ML-r²SCAN gives SnV2O7 (P21/c) an electronic permittivity of 3.57.
ML-r²SCAN predicts that TeSeO6 (C2/c) has an electronic permittivity by r2SCAN of 4.20.
ML-r²SCAN+U and HSE06 predicts that ZnMgFe(PO4)2 (P-1) has an electronic permittivity of 2.88.
ML-r²SCAN predicts that ordered Bi4Ge2.5Si0.5O12 (I-4) has an electronic permittivity of 4.57.
ML-r²SCAN gives Be8ZnN6 (P63/mcm) an electronic permittivity by r2SCAN of 4.58.
ML-r²SCAN gives Pb8Zn(BO3)6 (R-3) an electronic permittivity of 4.25.
ML-r²SCAN predicts that Tl3ScO3 (C2/m) has an electronic permittivity by r2SCAN of 6.88.
ML-HSE06+D3 predicts that BaFeBS4 (Fddd) has an electronic permittivity of 5.49.